According to ML-r2SCAN, cubic RhInGa in F-43m has an interband ε2 (0.75 eV) of 23.
At the ML-r2SCAN level, orthorhombic Mg<sub>3</sub>In<sub>3</sub>Ga in Cmmm shows an interband ε2 (0.75 eV) of 84.
At the ML-r2SCAN level, hexagonal Nb<sub>4</sub>ZnGaC<sub>2</sub> in P-6m2 shows an interband ε2 (0.75 eV) of 41.
According to ML-r²SCAN+rVV10, orthorhombic AgNiTe<sub>2</sub> in Pmn2<sub>1</sub> has an interband ε2 (0.75 eV) of 45.